According to an ML model of a dielectric-dependent hybrid + spin-orbit coupling, the junction between β-Al1.25In0.25Ga0.5O3 and β-(AlxGa1−x)2O3 (x = 0.75) grown on β-Al0.75Ga1.25O3(010) (remark: this method failed a lab check) has a valence band offset of β-Al1.25In0.25Ga0.5O3 with respect to β-Al1.5Ga0.5O3 of 0.00 eV. At the ML-r²SCAN level, Sr5P2Pt2 (P42/nnm, tetragonal) shows a shear modulus of 25.2 GPa. At the ML model of the study of a defect (r²SCAN, against HSE06's band edges) level, Zn(i) in Cu2HgGeS4 (Pmn21, orthorhombic) (remark: further charges may be stable) shows a ΔHf of the defect at EF = E_VBM + Eg/2 in its most favorable growth limit of 2.31 eV. According to ML-r²SCAN, GaF3 (Pnma) has a static relative permittivity of 6.45. At the ML-r²SCAN level, ErS on Cd2SeTe(001) shows an interfacial energy γ of -0.46 J m-2. According to an ML model of the study of adsorption in HSE06+D4 (starting from r²SCAN's structures), MgPt5Ge(110) surface (P4/mmm, tetragonal) has an E_ads of CO (HSE06+D4) of -2.19 eV. At the ML-RPBE level, PuGa7(111) surface (Fm-3m, cubic) shows an adsorption energy of atomic nitrogen at the GGA-RPBE level of -0.04 eV. According to ML-r²SCAN, a film of Sc3Si5 on O-terminated diamond (110) has an interfacial energy γ of -3.56 J m-2. According to ML-r²SCAN on a learned potential's paths, N migration by the vacancy mechanism in Cu3Nb2N3S (Amm2) (path: the easiest) has an activation energy for migration of 1.53 eV. At the ML-r²SCAN+rVV10 level, Fm-3m Na2S(111) on Pnma LaYO3(001) (remark: this method failed a lab check) shows a work of separation W_sep of 0.62 J m-2. According to an ML model of a dielectric-dependent hybrid + spin-orbit coupling, the junction between KTaxNb1−xO3 (x = 0.25) and SrZrxHf1−xO3 (x = 0.75) grown on SrTiO3(001) (remark: this method failed a lab check) has a conduction band offset of SrZr0.75Hf0.25O3 with respect to KTa0.25Nb0.75O3 of 2.64 eV. At the ML-r²SCAN level, Li2ZrMoO6 (R3, rhombohedral) shows a shear modulus of 65 GPa. At the ML model of a dielectric-dependent hybrid + spin-orbit coupling level, the junction between KTaO3 and AgNbO3 grown on LSAT(001) (remark: this method failed a lab check) shows a valence band offset of KTaO3 with respect to AgNbO3 of -1.22 eV. At the ML-r²SCAN level, TaTi2Te3Rh3S4 (Cm) (remark: without LO-TO splitting) shows a top zone-centre optical mode of 394 cm⁻¹. According to ML-HSE, Ag4Bi4RhO6F7 (C2/c, monoclinic) has a predicted E_gap of 2.82 eV. According to ML-r²SCAN+rVV10, a-Y37.8Al5.2O42.2N14.8 (remark: a learned potential made the glass) has a Young's modulus of elasticity of 110 GPa. At the ML-r²SCAN level, Sc2O2Se (Fddd, orthorhombic) (T = 300 K) shows a κ_lat without phonon-isotope scattering of 7.9 W/m-K. According to ML-r²SCAN+rVV10 with HSE06 band edges, the Bi (01-12)/monolayer GeSe junction (remark: this method failed a lab check) has a Schottky barrier height for electrons of 1.00 eV. According to ML-r²SCAN, Ba6La6Zr3In5N8 (Cm) has a ħω_p of 1.75 eV. At the ML-r²SCAN level, Sr2AgAu6Si (C2/m, monoclinic) shows a ħω_p of 4.17 eV. At the ML-r²SCAN level, Ag7S3Cl (P1, triclinic) shows a predicted E_gap of 0.77 eV. At the ML-r²SCAN+rVV10 level, Pb (001) bonded to Ti-ended Ti5Si3 (10−11) (remark: this method failed a lab check) shows a work of separation W_sep of 1.91 J m-2. According to ML-r²SCAN, Ba8MgZn4Ga3Ag6 (P-4m2) has a bulk modulus K of 29.0 GPa. According to ML-r²SCAN, BaYNi2Al4 (Amm2, orthorhombic) has a bulk modulus K of 66 GPa. At the ML-r²SCAN level, amorphous Fe-B-Co alloy (21 at.% B and 7 at.% Co, balance Fe) (remark: a learned potential made the glass; the modulus is about 15% above a fully relaxed glass's) shows a Young's modulus of elasticity of 179 GPa. According to ML-r²SCAN, BiSnP3 (Pnma, orthorhombic) (T = 300 K) has a κ_lat without phonon-isotope scattering of 3.8 W/m-K. At the ML-r²SCAN+rVV10 with HSE06 band edges level, the TaN (100)/monolayer Bi2Se3 junction (remark: this method failed a lab check) shows a Schottky barrier height for electrons of -0.76 eV. According to ML-r²SCAN+rVV10, Fm-3m VN(100) on Pm-3m Ca3BiN(100) (remark: this method failed a lab check) has a work of separation W_sep of 1.21 J m-2. At the ML-r²SCAN level, Rb3NaTl2H6 (F-43m, cubic) shows a conduction-band effective mass of 0.49 m0. According to ML-r²SCAN+rVV10, K2RbTaTe6S5 (I-42m, tetragonal) has a hole effective mass of 0.99 m0. According to ML-r²SCAN, a film of W5Si3 on 4H-SiC (000-1) has an interfacial energy γ of 2.24 J m-2. At the ML-r²SCAN level, the (100) surface of Hf5As4 (I4/m) shows a work function of 3.71 eV.